Within ML-r2SCAN meta-GGA, ZrPtIn2 [Cmcm] is found to have a plasma energy ħω_p of 3.22 eV.

Within ML-r2SCAN meta-GGA, La₃NiTa₂InSn₂ [Amm2, orthorhombic] is found to have a plasma energy ħω_p of 1.88 eV.

Sc₃Cu₂Au [P4/mmm, tetragonal] was studied in ML-r2SCAN meta-GGA, where its plasma energy ħω_p equals 5.10 eV.

Ba3Sn3PtRh2 [P1] was studied in ML-r²SCAN, from the Fermi surface, where its ⟨ħω_p⟩ equals 2.36 eV.

Ta₆CoB₂ [P6̄2m, hexagonal] was studied in ML-r2SCAN meta-GGA, where its plasma energy ħω_p equals 3.61 eV.

Within ML-r²SCAN+rVV10, Th₆AgTe₂S₃ [C2/m, monoclinic] is found to have a plasma energy ħω_p of 2.45 eV.

Ti₄Ni₂Ga₅ [P3̄1m, trigonal] was studied in ML-r2SCAN meta-GGA, where its plasma energy ħω_p equals 2.34 eV.

Within ML-r2SCAN meta-GGA, TaRhIr₂ [P4/mmm, tetragonal] is found to have a plasma energy ħω_p of 5.72 eV.

Within ML-r2SCAN meta-GGA, La₃Cu₂Al₂ [C2/m, monoclinic] is found to have a plasma energy ħω_p of 2.88 eV.

CoRuIr₆ [P4/mmm, tetragonal] was studied in ML-r2SCAN meta-GGA, where its plasma energy ħω_p equals 5.55 eV.

Within ML-r2SCAN meta-GGA, EuIn₂ [P6₃/mmc, hexagonal] is found to have a plasma energy ħω_p of 1.74 eV.

Within ML-r2SCAN meta-GGA, Ca₂Sn₂As₂IrRuRh₂ [P3̄m1, trigonal] is found to have a plasma energy ħω_p of 3.75 eV.

NaFe₃AgC₄N [P2₁/m, monoclinic] was studied in ML-r2SCAN meta-GGA, where its plasma energy ħω_p equals 1.70 eV.

GdNbRu₂ [P4/mmm, tetragonal] was studied in ML-r2SCAN meta-GGA, where its plasma energy ħω_p equals 3.93 eV.

Within ML-r2SCAN meta-GGA, La₉Pd₂Rh₄ [C2/m, monoclinic] is found to have a plasma energy ħω_p of 2.23 eV.

TiPdAuBi [F4̄3m, cubic] was studied in ML-r2SCAN meta-GGA, where its plasma energy ħω_p equals 3.45 eV.